Compound  Symmetry  Functional  Incompressibility [GPa]
Cs3RbCuAg4F13  P3m1  ML-DFT (r2SCAN)  52
Y2Sc4Zr3O2  I4/mmm  ML-DFT (r2SCAN)  85
Mn8IrPd6W  Cm  ML-DFT (r2SCAN)  146
Ba2ScPt7Si3  I-4m2  ML-DFT (r2SCAN)  126
Cu2B2TeSeS2  P-1  ML-DFT (r2SCAN)  84
Dy5Mo(MnO3)6  P-1  ML-DFT (r2SCAN)  176
Li2CoTi4O4(VO4)4  P1  ML-r2SCAN+U  101
Y5In3  P63/mcm  ML-DFT (r2SCAN)  54
HfZr8IrOsW2  P4/nmm  ML-DFT (r2SCAN)  141
CeScCrAgI6Cl6  P-1  ML-r2SCAN+U+rVV10  15.7
Ba2Hg(BO3)2  C2/c  ML-DFT (r2SCAN)  59
IrNiSn4  P4/nbm  ML-DFT (r2SCAN)  111